These calculated values have been blurred a little, so none is exact.

Method: approximate r2SCAN meta-GGA; property: dopant energy at the interface relative to that in bulk Si0.75Ge0.25; structure: the Si/Si0.75Ge0.25(001) heterostructure with As replacing an interfacial Ge or Si atom (0.83×10¹⁴ cm⁻²) (remark: the alloy is an ordered stand-in); value: about 0.05 eV.
Density functional theory with approximate r2SCAN meta-GGA puts the lowest calculated energy vs. the NN pair (charge -4, separation 5.67 Å) for Be on Ga's site next to a vacancy of Ga in zinc-blende GaAs (F-43m) (remark: Be_Ga–v_Ga can rearrange into a lower defect) at 0.0 eV.
Using approximate r2SCAN meta-GGA, we find that the ε(1−/2−) − Ev for substitutional tungsten on the molybdenum site paired with a molybdenum vacancy (W_Mo–V_Mo) in 2H-molybdenum disulfide (P6_3/mmc, hexagonal) is 0.64 eV.
The table lists the approximate HSE06 hybrid DFT Eb (neutral defects, isolated defects minus complex) for substitutional indium on the gallium site paired with substitutional magnesium on the gallium site (In_Ga–Mg_Ga) in wurtzite gallium nitride (P6_3mc, hexagonal) (remark: a level of In_Ga–Mg_Ga(0) may be missing) as about -0.3 eV.
According to approximate r2SCAN+rVV10 with HSE06 band edges, the Ev(As2O5) - Ev(BiInO3) for P212121 As2O5(100) on Pna21 BiInO3(110) equals -0.9 eV.
Within the approximate r2SCAN meta-GGA approximation, the vacancy formation energy E_f for ruthenium-vacancy-assisted migration of ruthenium-site vanadium in hcp ruthenium (P6_3/mmc, hexagonal) takes the value 3.0 eV.
